Estimates, from a fitted model

ML-estimated Debye temperature [K]
SrAl$_{0.7}$Ga$_{0.3}$Ge: 278
Pd$_5$SiB$_2$: 295
Na$_3$DyO$_3$: 438
Ce$_4$RhS: 179
LaSi2RhSe4 [P4/mmm]: 257
Nd$_6$Ir$_6$Pd: 190
Ge$_3$Sb$_{0.4975}$Bi$_{0.6925}$Al$_{0.8}$Te$_{0.01}$: 244
V$_2$Si$_2$Fe: 622
NdSAs: 323
Mg$_3$Al$_2$Ge$_3$O$_{12}$: 665
La$_3$Fe$_8$B$_6$: 426
CsMgF$_3$ (cesium magnesium fluoride): 324
LiAg3Ru4O12: 379
Al$_{0.7}$Sn$_{0.3}$ [I4/mmm, #139]: 282
K5(GeSb)2: 182
PtO$_{13}$: 243